Crystal  Theory  Remark  Barrier height Φ$_{Bn}$ [eV]
TiRe/ZnO(0001) metal-semiconductor junction  ML-r2SCAN with HSE06 band edges  this method failed a lab check  -0.75